Learned estimates of DFT results (not first-principles results):

## Pd, dilute S dopant
ML-r²SCAN results
enthalpy of dissolution of the solute from its elemental form: 0.29 eV

## hexagonal Hf5Pt2Ni3In3Al2 in #186
ML-r2SCAN+rVV10 results
formation enthalpy: -0.71 eV per atom

## monoclinic Lu(TeO3)F in #11, F on the O site
ML-r2SCAN with HSE06 band edges results
remark: further charges may be stable
acceptor ionization energy (0/1-): 3.11 eV

## monoclinic Ag2CdSnSeS3(010) in #8
an ML model of the study of adsorption in HSE06+D4 (starting from r2SCAN's structures) results
energy of adsorption of CO from the D4-corrected HSE06 hybrid functional: -0.45 eV